Output of a DFT surrogate (not simulated directly).

| Formula | Space group | System | Theory | E_surf [J/m2] |
|---|---|---|---|---|
| SrIn2P2 | P63/mmc | (10-10) surface | ML-r²SCAN | 0.75 |